Surrogate-model predictions

1. trigonal HfSe₂ (0001)/M-GdNbO₄ (110): ML-r²SCAN+rVV10 work of separation 0.38 J m-2
2. hexagonal Pm (0001)/tetragonal Ti₅Se₄ (100): ML-r²SCAN+rVV10 work of separation 1.58 J m-2
3. orthorhombic ZrTe₅ (010)/TiSi₂ (111) [Fddd]: ML-r²SCAN+rVV10 work of separation 0.48 J m-2
4. cubic ZrB₁₂ (100)/tetragonal SrO₂ (001): ML-r²SCAN+rVV10 (remark: this method failed a lab check: work of separation) work of separation 4.51 J m-2
5. Fm-3m Co2MnGe(110) on Cc Ga2Se3(010): ML-r²SCAN+rVV10 (remark: this method failed a lab check: work of separation) work of separation 1.52 J m-2
6. cubic MgAu (111)/tetragonal NbPd₃ (101): ML-r²SCAN+rVV10 work of separation 3.23 J m-2
7. P4/mmm FeNi(001) on I4/mmm ZrAl3(101): ML-r²SCAN+rVV10 work of separation 3.42 J m-2
8. cubic Yb (100)/cubic Cs₂PbCl₆ (100): ML-r²SCAN+rVV10 (remark: this method failed a lab check: work of separation) work of separation 1.98 J m-2
9. fcc Cu (111)/tetragonal BaWO₄ (101): ML-r²SCAN+rVV10 (remark: this method failed a lab check: work of separation) work of separation 0.5 J m-2
10. body-centered cubic K (110)/CsCl-type ErMg (100): ML-r²SCAN+rVV10 work of separation 0.72 J m-2
11. Fdd2 PdF4(100) on Fm-3m BaO(100): ML-r²SCAN+rVV10 work of separation 1.97 J m-2
12. Fm-3m YP(100) on Cmcm Pd3Te2(021): ML-r²SCAN+rVV10 work of separation 1.38 J m-2
13. tetragonal Pd₄Se (110)/hexagonal MoC (11-20): ML-r²SCAN+rVV10 work of separation 3.9 J m-2
14. hexagonal Hf₅Ge₃ (10-11)/cubic CoSi₂ (111): ML-r²SCAN+rVV10 work of separation 3.36 J m-2
15. I4/mmm Rb2HgO2(001) on P213 ZrOS(100): ML-r²SCAN+rVV10 work of separation 1.24 J m-2
16. I4/mmm SrGa4(103) on Ibam Ba2ZnBi2(110): ML-r²SCAN+rVV10 (remark: this method failed a lab check: work of separation) work of separation 0.87 J m-2